# Surrogate-model predictions for materials that may not exist (not simulated directly)

According to ML-DFT-r2SCAN, the Pt impurity in Ti at T = 450 K has a ΔG$_{seg}$ (bulk → GB) of -0.43 eV.